Cs2BaLuAgAuF10 [P-1] was studied in ML-DFT-r2SCAN (remark: without LO-TO splitting), where its highest optical phonon frequency at Γ equals 507 cm^-1.

Cr3Ge2O8 [P2_1/c] was studied in ML-r2SCAN+U (remark: without LO-TO splitting), where its highest optical phonon frequency at Γ equals 844 cm^-1.

Within ML-r2SCAN+rVV10, I3PTe6 [R-3c] (remark: without LO-TO splitting) is found to have a highest optical phonon frequency at Γ of 283 cm^-1.

Cs3Ho(PO4)2 [C2/m] was studied in ML-DFT-r2SCAN (remark: without LO-TO splitting), where its highest optical phonon frequency at Γ equals 1107 cm^-1.

Within ML-r2SCANh, SrLi4YAlN4 [P21/c] (remark: without LO-TO splitting) is found to have a highest optical phonon frequency at Γ of 725 cm^-1.

Co(BrO3)2·2H2O [P2_1/c] was studied in ML-r2SCAN+U+rVV10 (remark: without LO-TO splitting), where its highest optical phonon frequency at Γ equals 3636 cm^-1.

NaBaCrF6 [P312] was studied in ML-r2SCAN+U (remark: without LO-TO splitting), where its highest optical phonon frequency at Γ equals 544 cm^-1.

Within ML-DFT-r2SCAN, HO3PRb2 [Pnma] (remark: without LO-TO splitting) is found to have a highest optical phonon frequency at Γ of 2148 cm^-1.

Ac3In4Ga4As4Se3 [P-1] was studied in ML-r2SCAN+rVV10 (remark: without LO-TO splitting), where its highest optical phonon frequency at Γ equals 232 cm^-1.

Within ML-DFT-r2SCAN, F5ScSr [C2/c] (remark: without LO-TO splitting) is found to have a highest optical phonon frequency at Γ of 536 cm^-1.

Ca15Pb5Pd4 [Cmmm] was studied in ML-DFT-r2SCAN (remark: without LO-TO splitting), where its highest optical phonon frequency at Γ equals 223 cm^-1.

Within ML-r2SCAN+rVV10, AsCs3Se3 [P2_13] (remark: without LO-TO splitting) is found to have a highest optical phonon frequency at Γ of 245 cm^-1.

F8IY [P2_1] was studied in ML-r2SCAN+rVV10 (remark: without LO-TO splitting), where its highest optical phonon frequency at Γ equals 647 cm^-1.

Within ML-DFT-r2SCAN, La2O5Pt [P2_1] (remark: without LO-TO splitting) is found to have a highest optical phonon frequency at Γ of 665 cm^-1.

Within ML-PBEsol+U, La2PF2 [P-3m1] (remark: without LO-TO splitting) is found to have a highest optical phonon frequency at Γ of 300 cm^-1.

Cs3Ga2F9 [P63/mmc] was studied in ML-DFT-r2SCAN (remark: without LO-TO splitting), where its highest optical phonon frequency at Γ equals 581 cm^-1.